Machine-learning estimates, not calculations

monoclinic hafnia, Ca–B complex (Ca_{Hf}–B_{Hf})
functional: ML-HSE
binding energy of the complex (energy released on pairing) for neutral pair from neutral constituents: 1.54 eV

monoclinic zirconium dioxide, Mo–Ga complex (Mo_{Zr}–Ga_{Zr})
functional: ML-predicted HSE
binding energy of the complex (energy released on pairing) for neutral pair from neutral constituents: 2.87 eV

wurtzite AlN [P63mc], Te on N's site next to interstitial H
functional: ML-estimated HSE
binding energy of the complex (energy released on pairing) for Te_{N}^{1+} + H_{i}^{1-} -> (Te_{N}-H_{i})^{0}: 1.07 eV

gallium nitride, Sn–F complex (Sn_{Ga}–F_{N})
functional: ML-predicted HSE
binding energy of the complex (energy released on pairing) for F_{N}^{2+} + Sn_{Ga}^{1+} -> (F_{N}-Sn_{Ga})^{3+}: -1.38 eV